monoclinic O16 P4 Pb1 Sn2 Sr1 (space group Pm) by ML-r²SCAN → total (electronic + ionic) dielectric constant 11.1
orthorhombic As1 Br5 Ca4 (space group Pmm2) by ML-r2SCAN+rVV10 → total (electronic + ionic) dielectric constant 8.3
Ca3La8Al4S21 (space group C2) by ML-r²SCAN → total (electronic + ionic) dielectric constant 18.3
monoclinic F1 La1 Mo1 O4 (space group P2₁/c) by ML-r2SCAN and HSE06 → total (electronic + ionic) dielectric constant 11.6